Estimated by a model fitted to DFT

| Formula | Space group | Case | Theory | Migration barrier [eV] |
|---|---|---|---|---|
| Si3N4 | P63/m | interstitial bromine diffusion, β-phase, charge +3 | ML-r2SCAN | 0.54 |
| zinc-blende GaAs | - | O atom at an interstitial site with charge 0 | ML-estimated HSE06 | 2.07 |